Crystal & Symmetry & Theory & Result \\
\hline
SbSi15F64 & I41 & ML-r²SCAN+rVV10, averaged at 300 K & mean hole mass 37 mₑ \\
MgMoO3 & Cc & ML-r²SCAN+U & hole mass 5 m_e \\
CaZr(TaO4)2 & Pnma & ML-DFT (r2SCAN) & hole mass 3.1 m_e \\
Ca2AlTaO6 & P21/c & ML-DFT (r2SCAN) & hole mass 4 m_e \\